Neural-network predictions for possibly hypothetical materials (not calculations).

Compound & Theory & Remark & Result \\
\hline
amorphous Sb$_{23}$Se$_{33}$Te$_{44}$ & ML-r2SCAN+rVV10 & a learned potential made the glass & mass density ρ$_m$ 5.51 g/cm3 \\
AlGaP (Al fraction 0.8125)/HgZnS (Hg fraction 0.3125) heterojunction, strained to GaAs (001) & ML-HSE06 with spin–orbit coupling & this method failed a lab check & band offset CBM(Hg$_{0.3125}$Zn$_{0.6875}$S) − CBM(Al$_{0.8125}$Ga$_{0.1875}$P) -0.35 eV \\